Machine-learning estimates for materials that may not exist.

## stack with a mixed oxide of lithium (50%) and ytterbium (50%) between amorphous SiO2 and amorphous HfO2
ML-r2SCAN results
remark: a learned potential made the glass; this method failed a lab check; the HfO2 is largely crystalline
threshold shift: -0.653 V